Output of a DFT surrogate for real and hypothetical materials (not calculations)

compound; method; remark; density [g/cm³]
non-crystalline aluminum silicon barium oxide (Al0.74Si0.17Ba0.09O1.54); ML-r2SCAN+rVV10; a learned potential made the glass; 3.24
non-crystalline lead lanthanum hafnium oxide (Pb0.43La0.42Hf0.15O1.36); ML-r2SCAN+rVV10; a learned potential made the glass; 7.56